Learned estimates of DFT results (not simulated directly)

| Crystal | Space group | System | Method | Result |
|---|---|---|---|---|
| Pr3SiN3S2 | R-3 | - | ML-r2SCAN | CBM effective mass 1.65 m0 |
| Nd2Ni5B4 | C2/m | (131) face | ML-PBEsol | work function 3.74 eV |